## K4Zn2SnSi [Amm2], Zn migration by the vacancy mechanism, path: the easiest
ML-HSE06 on a learned potential's paths results
migration barrier: 0.88 eV

## ZnAu4Sc3 [P4/mmm, #123]
ML-r2SCAN meta-GGA results
shear modulus: 30.4 GPa

## PrCs3Sb2O6 [P-3m1, #164], (12-32) surface, from the bulk band edges
ML-HSE06 hybrid DFT results
remark: 4f levels left out
ionization energy: 4.48 eV

## amorphous HfZrOxNy (Hf:Zr = 68:32, O:N = 94:6)
ML-r2SCAN meta-GGA results
remark: a learned potential made the glass
static dielectric constant: 21.6

## NiHfAs [Pnma, #62], (010) surface
an ML model of the study of adsorption in HSE06 (starting from r2SCAN's structures) results
adsorption energy of H by HSE06: -1.13 eV

## SnZr2Se6 [P-31m, #162]
ML-r2SCAN and r2SCAN+rVV10 results
static permittivity: 31.8

## CoLaGeH [P4/nmm, #129]
ML-DFT (PBEsol) results
bulk modulus: 90 GPa

## Al0.1875Ga0.8125P0.6875Sb0.3125/Ge heterojunction, strained to AlAs (001)
ML-HSE06 with spin–orbit coupling results
remark: this method failed a lab check
electron barrier from the first layer into the second: -0.23 eV

## CeNiGe2 [Cmcm]
ML-r2SCAN meta-GGA results
phonon-limited resistivity at 300 K: 36.9 μΩ cm

## Al3Sc(111) on HfO2(101) (tetragonal zirconia structure)
ML-r2SCAN+rVV10 results
remark: this method failed a lab check
work of separation: 1.17 J/m²

## bilayer PS2
ML-r2SCAN+rVV10 results
remark: this method failed a lab check
work of separation: 0.247 J/m²

## MnMg2C6 [Pbam, #55]
ML-r2SCAN meta-GGA results
predicted band gap: 0.00 eV